# Approximate values from a learned model for real and hypothetical materials

| Crystal | Space group | Theory | Result |
|---|---|---|---|
| Y3GaN | Pm-3m | ML-r²SCAN, quasi-harmonic to first order | mean linear thermal expansion at 300 K by r2SCAN 8.7 10⁻⁶/K |
| CuSi | #198 | ML-r²SCAN, quasi-harmonic to first order | mean linear thermal expansion at 300 K by r2SCAN 16.1 10⁻⁶/K |
| Ga2SbAs | C2/m | ML-r²SCAN | mean linear thermal expansion at 300 K 7.3 ppm/K |
| RbBiPo2 | R-3m | ML-r²SCAN+rVV10 | mean linear thermal expansion at 300 K 20.4 ppm/K |